Approximate values from a learned model for possibly hypothetical materials.

When Sn4Ge4SeS7 [P21] is calculated with ML-r2SCAN, averaged at 300 K, over all directions, the direction-averaged hole mass is 0.55 m_e.
We ran ML-r2SCAN+rVV10 on KAuCl3 [P21/c] and found that its effective mass of holes is 0.72 m_e.
When Zn2TaO3(PO4) [Cm] is calculated with ML-r2SCAN meta-GGA, the effective mass of holes is 2.27 m_e.
When YbGdBr6 [C2] is calculated with ML-r2SCAN+rVV10, the effective mass of holes is 2.20 m_e.
When Na2FeF5 [P-1] is calculated with ML-r2SCAN+U, the effective mass of holes is 23.9 m_e.
When Ac2TiO5 [R-3m] is calculated with ML-r2SCAN meta-GGA, the effective mass of holes is 1.87 m_e.
When AgAlSi2As4 [P-1] is calculated with ML-r2SCAN meta-GGA, the effective mass of holes is 0.42 m_e.
When CuP4Se3Cl [P21/c] is calculated with ML-r2SCAN+rVV10, the effective mass of holes is 2.51 m_e.
When HfHgBr4F2 [Pmna] is calculated with ML-r2SCAN+rVV10, the effective mass of holes is 2.00 m_e.
We ran ML-r2SCAN+rVV10 on C2H5N2Cl [Cmc21] and found that its effective mass of holes is 5.3 m_e.
We ran ML-r2SCAN meta-GGA on K2AgP [Cmcm] and found that its effective mass of holes is 3.12 m_e.
We ran ML-r2SCAN meta-GGA on BaRhF5 [C2/c] and found that its effective mass of holes is 6.2 m_e.
When C19H18N2 [P-1] is calculated with ML-r2SCAN+rVV10, the effective mass of holes is 8.0 m_e.
We ran ML-r2SCAN+U on Cd2CeAlO6 [R3] and found that its effective mass of holes is 4.2 m_e.
We ran ML-r2SCAN+rVV10 on C6H6ClNO2 [R3m] and found that its effective mass of holes is 6.3 m_e.
We ran ML-r2SCAN+rVV10 on V2MoAs2WO16 [Cc] and found that its effective mass of holes is 5.7 m_e.
We ran ML-r2SCAN+U on NaMnOF2 [Cmcm] and found that its effective mass of holes is 4.3 m_e.
When Bi4Te3Se3 [Cm] is calculated with ML-HSE06 with spin-orbit coupling where it matters, averaged at 300 K, over all directions, the ⟨mh*⟩ (HSE06) is 0.270 m_e.
We ran ML-r2SCAN+rVV10 on MgHg3Te4 [P-43m] and found that its effective mass of holes is 0.57 m_e.
We ran ML-r2SCAN meta-GGA on Cu(AsF6)F [Imma] and found that its effective mass of holes is 14.6 m_e.
We ran ML-r2SCAN meta-GGA on Cs2UV2O9 [Pmmn] and found that its effective mass of holes is 6.4 m_e.
We ran ML-r2SCAN+U on Li3MnIn3O8 [R-3m] and found that its effective mass of holes is 2.32 m_e.
When Sr3ZrO5 [Pmc21] is calculated with ML-r2SCAN meta-GGA, the effective mass of holes is 3.6 m_e.
We ran ML-r2SCAN+rVV10 on Ba2MgSe3 [Pnma] and found that its effective mass of holes is 1.24 m_e.
We ran ML-r2SCAN+rVV10 on SiGe6Se4S4 [P2/m] and found that its effective mass of holes is 0.72 m_e.
When NiSb2Br8 [C2/m] is calculated with ML-r2SCAN+rVV10, the effective mass of holes is 2.27 m_e.
When Li2MnZrTe4 [Pmn21] is calculated with ML-r2SCAN meta-GGA, the effective mass of holes is 1.62 m_e.
When CaTi3O8 [Cm] is calculated with ML-HSE06 hybrid DFT, the effective mass of holes is 3.8 m_e.
When Ca2Ge5N8 [Pmn21] is calculated with ML-r2SCAN meta-GGA, the effective mass of holes is 3.2 m_e.
When Li6Ca3Np4Ta2O21 [P4/nmm] is calculated with ML-r2SCAN meta-GGA, the effective mass of holes is 11.0 m_e.
We ran ML-r2SCAN+rVV10 on C12H10B2N2O2 [P21/c] and found that its effective mass of holes is 4.9 m_e.
We ran ML-r2SCAN+rVV10 on RbNaHg2Cl6 [R-3] and found that its effective mass of holes is 5.6 m_e.